Estimates, from a fitted model

For each compound: ML-estimated band gap [eV]; ML-estimated atomic volume Ω [Å³]; ML-estimated Debye characteristic temperature [K]; ML-estimated formation enthalpy [eV atom⁻¹]; ML-estimated bulk modulus [GPa]
Sn2Cd3Al6Se12S4: 2.52 25.6 230 -0.90 35.6
Tl3Sb3W2SeS9: 1.63 25.7 160 -0.45 25.4
AgVCs2Se4: 1.41 33.6 130 -0.94 16.8
Cd3CeN3: 1.09 15.56 310 -0.40 110
SAgSbSe (C2/m): 1.36 23.7 170 -0.23 33.7
RbGa3Se1.85S0.15O6F6: 5.14 14.30 310 -2.14 39.5
Bi0.2Dy0.8VO4: 3.07 13.73 380 -2.91 128
Mo0.37W0.63S2: 2.03 17.82 280 -0.93 54
TaHoS4 (C2/c): 1.65 21.1 260 -1.60 74
SrHfP2O8: 6.45 13.40 430 -3.18 70
NaBaF3: 10.09 15.58 350 -3.71 55
Ba2As1.4Sb0.6S5: 1.92 27.4 220 -1.24 30.2
LaNaO2 (R-3m): 5.30 16.02 380 -2.96 77
CsB15: 1.23 9.14 1000 -0.10 158
Ag3SbO4: 1.43 14.04 210 -0.80 92
Tl2WPbSe4: 0.99 27.4 120 -0.42 29.4
BeZnTe1.8Se0.2: 2.63 24.4 270 -0.54 59
Ti2ON2: 1.50 11.14 630 -2.05 197
Cl0.396N0.004WO3: 3.10 15.20 300 -2.00 78
Ba2SbPS5: 2.45 27.3 220 -1.33 29.4
Mn2CuK2O: 1.57 21.8 250 -0.66 33.8
Zn0.06Cd2.94Sb2: 0.38 28.5 150 -0.07 45.1
PrIn3Se6: 0.99 26.1 200 -1.04 49.3
GaP0.04N0.96: 3.12 11.72 630 -0.71 195